Neural-network predictions for known or invented materials (not simulated directly)

Crystal  Space group  Method  Efficiency of an ideal solar cell 0.5 μm thick by direct absorption [%]
CsYMo<sub>3</sub>O<sub>8</sub>  P3m1  ML-r2SCAN+U shifted to the HSE06 gap  16.3
Ag2Li12Te7  P-3  ML-r2SCAN shifted to the HSE06 gap  5.1